# Output of a DFT surrogate for real and hypothetical materials (not first-principles results)

A lanthanum substitutional on strontium (La$_{\mathrm{Sr}}$) in SrAl$_{2}$S$_{4}$ [Fddd] was studied in ML-r²SCAN with HSE06 band edges (remark: further charges may be stable), where its (0/+) donor level below the conduction band equals 1.05 eV.
Al$_{3}$B$_{2}$O$_{5}$F$_{5}$ [Cm] was studied in ML-r2SCAN, where its ΔE(VB1–VB2) equals 0.183 eV.
Within ML-r²SCAN+rVV10, KLiLu2Mg2Te6 [Cmcm] is found to have an average volume per atom of 31.5 Å^3/atom.
Within ML-r2SCAN, Pd8CuAl [P4/m] is found to have a crystallographic density D$_{x}$ of 10.9 g/cm³.
Within ML-r²SCAN+U, FeSc$_{2}$Al$_{2}$O$_{6}$N [P6$_{3}$mc] is found to have an energy separation to the next valence band of the same spin of 0.002 eV.
Ti$_{2}$Zr$_{2}$C$_{3}$ [C2/m] was studied in ML-r2SCAN, where its tensile modulus equals 336 GPa.
the MgO(100)/TiS$_{3}$(001) heterointerface was studied in ML-r²SCAN+rVV10 with HSE06 band edges, where its conduction-band edge of MgO above that of TiS$_{3}$ equals 5.08 eV.
La$_{2}$PuS$_{5}$ [Pnma] was studied in ML-r2SCAN, where its universal anisotropy equals 0.156.
The (111) surface of BiScO3 [C2/c] was studied in ML-r2SCAN, where its isotropic part of the surface stress tensor (positive for tension) equals 0.51 N/m.
Na$_{2}$BaPt$_{2}$O$_{6}$ [C2/m] was studied in ML-r²SCAN shifted to the HSE06 gap, where its n$_{∞}$ equals 2.16.
Sn2SiO6 [Pnnm] was studied in ML-r²SCAN+rVV10, where its largest gap in the vibrational density of states (VDOS) equals 20 1/cm.
CaMg [Pm$\bar{3}$m] was studied in ML-r2SCAN, where its vibrational free energy at 50 K equals 25.5 meV per atom.
Within ML-r²SCAN + SOC, RbNa2AsO4 [Cc] is found to have an energy separation of the spin-split conduction bands of 0.0 meV.
Ca$_{3}$Pt$_{4}$Cu$_{7}$ [C2/m] was studied in ML-r2SCAN, where its absorption cross section per particle volume (C$_{abs}$/V) for a small sphere immersed in water, 700 to 1350 nm equals 5.62 μm²/μm³.
Within ML-r²SCAN+U, Li$_{2}$Co$_{3}$F$_{8}$ [C2/m] is found to have an energy separation to the next valence band of the same spin of 0.019 eV.
Within ML-r²SCAN+rVV10, a film of PbTe(110) on CaO(100) is found to have an interface dipole of 1.24 eV.